Machine-learning estimates:

At the ML-r2SCAN+rVV10 level, glassy Al0.62Zr0.3Ca0.08O0.772N0.559 (remark: a learned potential made the glass) shows a Young's modulus of 154 GPa.
According to ML-PBEsol, MnCo5In4 in P4/mmm has a resistivity at 300 K of 23 μΩ cm.
According to an ML model of a learned potential, amorphous As22Se78 has a density of 4.2 g/cm³.
At the ML-r2SCAN level, Ba2Bi2O5 in P21/m (remark: without LO-TO splitting) shows a top optical phonon of 647 cm⁻¹.
According to ML-r2SCAN, GeLi2O5Ti in P4/nmm has a mean electron mass of 3 electron masses.
At the ML-r2SCAN+rVV10 level, the Au2Sr6Zn (101) surface in Fmmm shows a surface energy of 0.5 J/m².
According to ML-HSE06, a Cl substitutional on O in orthorhombic perovskite strontium hafnium oxide in Pnma (remark: further charges may be stable) has a transition level above valence band (+1/0) of 5.8 eV.
According to ML-r2SCAN, the As4P4Sr5 (010) surface in C2/m (from the bulk band edges) has an ionization potential of 3.6 eV.